Formula	Space group	Case	Functional	E$_{ad}$ of N using RPBE [eV]
MgAl$_{4}$CdGe$_{2}$P$_{8}$	Imm2, #44	(010) face	ML-RPBE	0.72